Estimates, from a fitted model

ML-estimated band gap E_g [electron-volts]
MnNiAsO6 is 1.5
CoFeO3 is 1.5
Ba10Eu5Si6S7O20 is 2.5
B2(WO4)3 is 3.5
Ni0.06Pd0.94Se2 is 0.54
In0.01Ga0.99N is 3.2
Er0.5Tm0.5N (Fm-3m, cubic) is 1.8
AgGaGe2S2Te0.02Se3.98 is 2.3